Rough figures, taken from calculations and perturbed at random.

The table lists the approximate HSE06 with spin–orbit coupling valence band lineup (first layer measured from the second layer) for an In0.75Al0.25As0.375Sb0.625/In0.6875Al0.3125As0.1875Sb0.8125 heterostructure on InAs0.3125Sb0.6875(001) as about 0.04 eV.
According to approximate HSE06 hybrid DFT, the binding energy Eb (> 0 is attractive) for neutral defects for an Y-for-Ca substitution paired with a Na-for-Ca substitution (YCa–NaCa) in alpha-calcium fluoride equals 8.4 eV.
The short answer is that the approximate HSE06 hybrid DFT binding energy Eb (> 0 is attractive) for (C_O-H_i) (q = -1) formed from C_O (q = -2) + H_i (q = +1) for interstitial H paired with a C-for-O substitution (H_i–C_O) in ferroelectric orthorhombic hafnia is 1.68 eV.
If approximate r²SCAN (Ansatz, on VASP's structure, k points: 4) is used for interstitial P in the amorphous film of an a-Zr0.50Si0.50/Si contact (site 2, 3 Zr and 3 Si neighbors, sample 2), the resulting E_seg relative to the bulk is -1.66 eV.
Property: GB segregation energy E_seg per defect; system: the Σ3(111) GB in Cu with interstitial O at site 3 in a 3× supercell; approximate r2SCAN meta-GGA value: about -0.3 eV.
For the W(Ga) alloy at 800 K, the E_seg,min at the approximate r2SCAN meta-GGA level of theory is about -1.09 eV.
For reference, the approximate HSE06 hybrid DFT binding energy Eb (> 0 is attractive) for p-type limit, EF = Ev for interstitial Li paired with a Ge vacancy (Li_i–v_Ge) in germanium-I (remark: the atom fills the vacancy) is about 0.2 eV.
At the approximate HSE06 hybrid DFT level, the binding energy Eb (> 0 is attractive) for neutral defects for a Sr-for-Zr substitution paired with a La-for-Zr substitution (SrZr–LaZr) in baddeleyite (zirconium dioxide) (remark: the host may rearrange around La_Zr–Sr_Zr(0); the host may rearrange around Sr_Zr(0)) is 0.56 eV.
Evaluating the binding energy Eb (> 0 is attractive) for neutral defects for a N-for-Te substitution paired with a Cl-for-Te substitution (NTe–ClTe) in zinc-blende ZnTe with approximate HSE06 hybrid DFT gives about 2.5 eV.
At the approximate r2SCAN meta-GGA level, the lowest calculated energy vs. the NN pair (charge +2, separation 4.54 Å) for an O-for-N substitution paired with a C-for-Ga substitution (ON–CGa) in hexagonal gallium(III) nitride is 0.95 eV.
[approximate r2SCAN meta-GGA] The (1 1 0) in-plane migration barrier for F migration by the interstitial mechanism in SrTiO3 (I4/mcm, tetragonal, charge -1) is about 0.84 eV.
